ML estimates (not calculations).

- amorphous Sn79P21 oxide: ML-r2SCAN (remark: a learned potential made the glass) static dielectric constant 12.2
- amorphous SiN0.19O1.71/gallium nitride interface: ML-r2SCAN with hybrid band edges (remark: a learned potential made the glass; this method failed a lab check) electron barrier 3.82 eV